# Estimates from a network trained on simulations for real and hypothetical materials (not calculations)

When tetragonal AgGaSe2 (I-42d) (temperature: 300) is calculated with ML-r2SCAN+rVV10, the Tr(κL)/3 of the isotopically pure material at 300 K (BTE, r2SCAN functional) is 0.69 W/(m K).
We ran ML-r2SCAN+rVV10 on K15Li3Ag2Mo15Se25 (P1) and found that its Tr(κL)/3 of the isotopically pure material at 300 K (BTE, r2SCAN functional) is 0.56 W/(m K).